Learned estimates of DFT results for known or invented materials (not calculations).

ML-hybrid DFT (HSE06) run on CdH₆K₂Os (space group P-3m1), (0001) slab, from the bulk band edges finished: ionisation energy = 4.03 eV